Approximate values from a learned model for real and hypothetical materials (not calculations).

Calculations on La3CrWO6S3 (P63/m) (at 300 K) with ML-r²SCAN yield a lattice thermal conductivity (c) of 5.0 W/(m K). Calculations on Cs2LaV2O7Cl (P4/mmm) with ML-r²SCAN yield a transverse sound speed of 2.21 km/s. Calculations on BaLa3Mg3As2Ru4 (I4/mmm) with ML-r²SCAN yield an interband ε2 (0.5 eV) of 35.0. With ML-r2SCAN+rVV10, we obtain for Rh3In (P63/mmc) a volume of 15.0 Å³ per atom.